Estimates for ideal, clean interfaces

## PtGe$_2$ (110) (Pnnm) grown on LiAlSi (110) (F$\bar{4}$3m)
ML-estimated r2SCAN+rVV10 results
remark: this method failed a lab check: work of separation
work of separation: 1.45 J/m^2

## Li (100) (Im$\bar{3}$m) grown on ZnTiO$_3$ (10$\bar{1}$4) (R$\bar{3}$)
ML-estimated r2SCAN+rVV10 results
remark: this method failed a lab check: work of separation
work of separation: 1.7 J/m^2